Machine-learning estimates, not calculations

ML-predicted r²SCAN+rVV10 gives a P6_3/mmc Al5C3N(0001)/R-3m strontium orthovanadate (0001) stack an interface separation energy of 1.01 J m⁻². ML-predicted r²SCAN+rVV10 predicts that a Pm-3m YZn(100)/Fm-3m lead sulfide (100) stack (remark: this method failed a lab check: work of separation) has an interface separation energy of 2.68 J m⁻². ML-predicted r²SCAN+rVV10 predicts that a Fm-3m niobium nitride (100)/R-3m Bi2Te2S(0001) stack (remark: this method failed a lab check: work of separation) has an interface separation energy of 0.76 J m⁻². ML-predicted r²SCAN+rVV10 gives P6/mmm NbB2(10-11) on Fm-3m Pd(111) an interface separation energy of 3.84 J m⁻².